Approximate values from a learned model:

MoN on an InAlAs<sub>2</sub>(001) substrate / ML-r2SCAN with HSE06 band edges (remark: this method failed a lab check) / φ<sub>Bp</sub>: 0.75 eV
Al<sub>2</sub>ZnCu<sub>3</sub> [P-3m1] / ML-r2SCAN / root mean square (RMS) electron velocity on the Fermi surface: 12.2 ×10⁵ m/s
Sc4Ir5Zn [P4/mmm] / ML-r2SCAN / Poisson's ratio: 0.299
BeCdTe<sub>2</sub> [Pna2<sub>1</sub>] / ML-r2SCAN / bulk modulus −V(∂P/∂V): 51 GPa
RbCdI3 [Pnma] / ML-r2SCAN+rVV10 / elastic constant C<sub>13</sub>: 11 GPa
CaFe2O4-type strontium indium oxide / ML-r2SCAN shifted to the HSE06 gap / birefringence in the long-wavelength limit: 0.029
CuPt2O3 [I-4m2] / ML-r2SCAN / volume: 12.2 Å³/atom
TeSeO<sub>4</sub> [Cmcm] / ML-r2SCAN+U / predicted dE_g/d ln V: 0.47 eV